ML estimates for real and hypothetical materials.

AgAlSiO4 (R3c) was studied in ML-DFT-r2SCAN, where its static dielectric constant ε0 equals 4.5.

a (10-1)-oriented C18H26CuN4O4 surface (P-1) was studied in ML-DFT-r2SCAN, where its surface formation energy equals 0.1 J m-2.

The (01-1) surface of ZnNi3S2O2 (P-1) was studied in ML-DFT-r2SCAN, where its surface formation energy equals 0.6 J m-2.

LiCu4Cd10Ga5S20 (I-4) was studied in ML-DFT-r2SCAN, where its optical dielectric constant equals 6.4.

Within an ML model of a dielectric-dependent hybrid + SOC, β-(AlxGa1−x)2O3 (x = 0.375)/β-Al1.5In0.25Ga0.25O3, coherently strained to (−201)-oriented β-Al1.5Ga0.5O3 (remark: this method failed a lab check) is found to have a CBO (β-Al1.5In0.25Ga0.25O3 − β-Al0.75Ga1.25O3) of 0.4 eV.

a crystalline CdRu/a-Al2O3 stack was studied in ML-DFT-r2SCAN (remark: a learned potential made the glass; this method failed a lab check), where its effective work function (EWF) equals 4.4 eV.

amorphous As49Ga45Al6 oxide was studied in ML-r2SCAN+rVV10 (remark: a learned potential made the glass), where its density (d) equals 4.4 g/cm^3.

Within ML-r2SCAN with HSE06 band edges, the Ge(100)–PdGa5 interface (remark: this method failed a lab check) is found to have an Ec − EF at the interface of 0.7 eV.

Within ML-PBEsol + SOC, AgBi2 (Pa-3) is found to have an electron-phonon resistivity at 300 K of 39 μΩ·cm.

Within an ML model of a learned potential, non-crystalline Si0.52Ta0.48O2.24 is found to have a mass per unit volume of 4.4 g/cm^3.

Within ML-DFT-r2SCAN, the (01-12) surface of Zn5SeS4 (R3m) is found to have an IP of 6.1 eV.

Within ML-DFT-r2SCAN, a (100)-oriented AgCdPS4 surface (Pna21) (from the bulk band edges) is found to have an IP of 6.2 eV.

Within ML-DFT-r2SCAN, a PbTa/a-ZrO2 stack, interfacial oxygen 4.5 nm⁻² (remark: a learned potential made the glass; this method failed a lab check) is found to have an effective work function (EWF) of 4.1 eV.

Within ML-DFT-HSE06, Sr2Y2Cu2O7 (Ima2) is found to have a predicted Eg of 2.7 eV.

The (001) surface of YSBr (P4/nmm) was studied in ML-DFT-r2SCAN, where its energy of carbon adsorption with the regularized-restored SCAN (r²SCAN) functional equals 4.6 eV.

Within ML-HSE06, on the structure from r2SCAN+rVV10, Ge3Ir2S3 (R-3) is found to have an ion-clamped dielectric constant from the HSE06 hybrid functional of 11.